# Neural-network predictions for possibly hypothetical materials (not calculations)

| Compound | Symmetry | System | Theory | Remark | Result |
|---|---|---|---|---|---|
| Mg3ZnIn8S16 | P-4m2 | (114) surface | ML-r²SCAN+rVV10 | - | VBM depth below vacuum 6.18 eV |
| Mo2AlC(0001) | No. 160 | - | ML-r²SCAN+rVV10 | - | work function φ 4.71 eV |
| InGe3N3 | No. 12 | - | ML-DFT-r2SCAN | - | E_form 0.07 eV per atom |
| Hf2Mg3TiCu6 | No. 225 | - | ML-DFT-r2SCAN | - | shear modulus 53 GPa |
| Al0.5In0.5As0.625Sb0.375/In0.25Al0.75Sb, pseudomorphic on InAs(001) | - | - | ML-HSE06+SOC | this method failed a lab check | conduction band offset ΔEc (positive if lower in the first layer) 0.56 eV |
| Cd3BN3 | P63/mmc | (10-10) surface | ML-DFT-r2SCAN | - | VBM depth below vacuum 4.36 eV |
| In0.875Ga0.125P/Al0.6875Ga0.3125As0.8125Sb0.1875 on InP(001) | - | - | ML-HSE06+SOC | this method failed a lab check | valence band offset ΔEv (positive if lower in the second layer) -0.36 eV |
| LaSmCr2O8 | No. 119 | - | ML-r²SCAN+U | without LO-TO splitting | highest phonon wavenumber at q = 0 (without LO–TO splitting) 886 cm-1 |
| TiS2(0001) covered by tetragonal PbTiO3(100) | - | - | ML-r²SCAN+rVV10 with HSE06 band edges | - | valence band offset ΔEv (positive if lower in the substrate) -0.11 eV |
| DyCuSb2 | P4/nmm | - | ML-DFT-PBEsol | 4f levels left out | estimated band gap 0.00 eV |
| ordered K0.2Na0.8Br | No. 12 | - | ML-r²SCAN+rVV10 | - | electron effective mass 0.35 m0 |
| Sr7TaIn7Ag14S30 | No. 121 | - | ML-DFT-r2SCAN | - | estimated band gap 0.00 eV |
| t-HfO2(001) covered by BAs(110) | - | - | ML-r²SCAN+rVV10 with HSE06 band edges | - | valence band offset ΔEv (positive if lower in the substrate) 4.62 eV |
| C9H11AlN2 | No. 12 | - | ML-r²SCAN+rVV10 | - | valence-band hole effective mass 4.3 m0 |
| TiSb/3C-SiC(001) | - | - | ML-DFT-r2SCAN | - | interfacial energy γ 1.87 J/m2 |
| Co(B4H6N8)(N3)2(01-1) | No. 2 | from the bulk band edges | ML-DFT-HSE06 | - | VBM depth below vacuum 6.21 eV |
| BaCuInS3(010) | No. 31 | - | ML-r²SCAN+rVV10 | - | γ_surf 0.58 J/m2 |
| AgW23N48 | No. 5 | - | ML-DFT-r2SCAN | - | estimated band gap 0.00 eV |
| Ca4ZnRuO7 | No. 51 | - | ML-DFT-r2SCAN | - | E_form -2.52 eV per atom |
| Bi2Se2S | No. 160 | Si incorporated on the Se sublattice, defect formation energy minimized over growth conditions | ML-r²SCAN+rVV10 with HSE06 band edges | further charges may be stable | formation energy with the Fermi level at midgap 1.98 eV |
| Ca3Cr3(PO4)4 | No. 2 | - | ML-r²SCAN+U | - | shear modulus 41.5 GPa |
| SrCaZn6Si4 | P42nm | - | ML-DFT-r2SCAN | - | shear modulus 43.1 GPa |
| SrZr3CTe5 | P21/c | - | ML-DFT-r2SCAN | - | E_form -1.15 eV per atom |
| ZrGe2 on CdSe(0001) | - | - | ML-DFT-r2SCAN | - | interfacial energy γ -0.61 J/m2 |